Surrogate-model predictions

According to ML-estimated r²SCAN+rVV10, the interface between Ni(001) and SrO(110) (rock salt type) (remark: this method failed a lab check: a work of adhesion's change between two substrates) has a work of interfacial separation per unit area of 1.75 J/m2. At the ML-estimated r²SCAN+rVV10 level, the interface between Mo(110) and VC(110) (rock salt type) (remark: this method has passed no lab check, and failed one on pairs that react) shows a work of interfacial separation per unit area of 5.42 J/m2. At the ML-estimated r²SCAN+rVV10 level, PtSe2(0001) [P-3m1] on an InBr(110) [Cmcm] substrate (remark: this method failed a lab check: work of separation) shows an interface separation energy of 0.34 J/m2. According to ML-estimated r²SCAN+rVV10, MoSi2(101) [I4/mmm] on a PdCoO2(01-12) [R-3m] substrate has an interface separation energy of 2.6 J/m2.